Within ML-r²SCAN, a (101)-oriented surface of Ni2C (No. 58) is found to have an adsorption energy of H by r2SCAN of -0.5 eV.

A (111)-oriented surface of Ra2YO3Cl (No. 129) was studied in ML-RPBE, where its adsorption energy of OOH by RPBE equals 3.3 eV.

Within an ML model of the study of adsorption in HSE06 (starting from r2SCAN+rVV10's structures), the (010) surface of Ir2ZnIn2S5 (Cm) is found to have an adsorption energy of CO by HSE06 of -1.9 eV.

A (10-11)-oriented surface of Zr2TaCo3 (No. 194) was studied in an ML model of the study of adsorption in HSE06 (starting from r2SCAN+rVV10's structures), where its adsorption energy of H by HSE06 equals -1.1 eV.

A (110)-oriented surface of K3Pt4Tl4 (No. 217) was studied in ML-RPBE, where its adsorption energy of CO by RPBE equals -1.8 eV.

A (201)-oriented surface of MnZr7O16 (No. 10) was studied in an ML model of the study of adsorption in HSE06+D4 (starting from r2SCAN's structures), where its adsorption energy of NH3 by HSE06+D4 equals -1.6 eV.

A (0001)-oriented surface of Ta2AlP (No. 194) was studied in ML-BEEF-vdW, on RPBE's structures, where its adsorption energy of CO by BEEF-vdW equals -2.3 eV.

Within ML-RPBE, a (111)-oriented surface of In5Rh6As6 (No. 229) is found to have an adsorption energy of H by RPBE of -0.1 eV.

The (102) surface of Pd3AsSe4 (I-42m) was studied in ML-RPBE, where its adsorption energy of OOH by RPBE equals 4.1 eV.

A (11-20)-oriented surface of BiSb3 (No. 166) was studied in ML-BEEF-vdW, on RPBE's structures, where its adsorption energy of H by BEEF-vdW equals 0.4 eV.

A (100)-oriented surface of Nb14MoGa (No. 6) was studied in ML-RPBE, where its adsorption energy of O by RPBE equals -2.2 eV.

The (010) surface of B14C (P1) was studied in an ML model of the study of adsorption in HSE06 (starting from r2SCAN's structures), where its adsorption energy of S by HSE06 equals -2.4 eV.

A (201)-oriented surface of MgB50C2 (No. 16) was studied in ML-RPBE, where its adsorption energy of CO by RPBE equals -1.5 eV.

A (111)-oriented surface of Sn5Se8 (No. 216) was studied in ML-RPBE, where its adsorption energy of H by RPBE equals 0.0 eV.

Within ML-RPBE, a (001)-oriented surface of K2LaHf3Ge6Pt4 (No. 6) is found to have an adsorption energy of C by RPBE of 4.1 eV.

Within ML-r²SCAN, the (102) surface of TiCr3Ni12 (P4/mmm) is found to have an adsorption energy of F by r2SCAN of -1.6 eV.

Within an ML model of the study of adsorption in HSE06+D4 (starting from r2SCAN+rVV10's structures), a (001)-oriented surface of CrFe4 (No. 69) is found to have an adsorption energy of CO by HSE06+D4 of -2.1 eV.

Within ML-r²SCAN, a (3-2-12)-oriented surface of Ti4Rh3 (No. 148) is found to have an adsorption energy of H by r2SCAN of -1.0 eV.

A (001)-oriented surface of Ti6NbZn (No. 123) was studied in ML-BEEF-vdW, on RPBE's structures, where its adsorption energy of CH3 by BEEF-vdW equals 0.0 eV.

Within ML-BEEF-vdW, on RPBE's structures, the (10-12) surface of PIr2 (P63/mmc) is found to have an adsorption energy of N by BEEF-vdW of 0.0 eV.

A (11-20)-oriented surface of LaPdAuIn (No. 160) was studied in ML-RPBE, where its adsorption energy of N by RPBE equals -0.3 eV.

Within ML-RPBE, the (102) surface of Cu2Al2TeS3 (C2) is found to have an adsorption energy of H by RPBE of 0.0 eV.

Within ML-RPBE, a (001)-oriented surface of MoRu4Al3 (No. 139) is found to have an adsorption energy of CO by RPBE of -1.7 eV.

A (131)-oriented surface of Mg14ZrGa (No. 38) was studied in an ML model of the study of adsorption in HSE06 (starting from r2SCAN+rVV10's structures), where its adsorption energy of CO by HSE06 equals -1.5 eV.

A (10-1)-oriented surface of La7Nb16O32 (No. 8) was studied in ML-r²SCAN, where its adsorption energy of H by r2SCAN equals -0.7 eV.

Within ML-r²SCAN, a (3-2-12)-oriented surface of Ca5Pd3Ge (No. 148) is found to have an adsorption energy of CO by r2SCAN of -1.3 eV.

The (111) surface of Pd16S7 (I-43m) was studied in an ML model of the study of adsorption in HSE06+D4 (starting from r2SCAN's structures), where its adsorption energy of H by HSE06+D4 equals -0.6 eV.

A (0001)-oriented surface of Ba8Pt3P (No. 166) was studied in ML-r²SCAN, where its adsorption energy of H2O by r2SCAN equals -0.7 eV.

A (10-12)-oriented surface of Zr2GaSc (No. 194) was studied in an ML model of the study of adsorption in HSE06 (starting from r2SCAN's structures), where its adsorption energy of H2O by HSE06 equals -1.1 eV.

Within ML-RPBE, a (10-1)-oriented surface of Zn3CoS4 (No. 4) is found to have an adsorption energy of H by RPBE of 1.1 eV.

A (0001)-oriented surface of W3AlC2 (No. 194) was studied in ML-r²SCAN, where its adsorption energy of F by r2SCAN equals -1.7 eV.

Within ML-r²SCAN, a (001)-oriented surface of Cu2FeAl (No. 51) is found to have an adsorption energy of H by r2SCAN of -0.3 eV.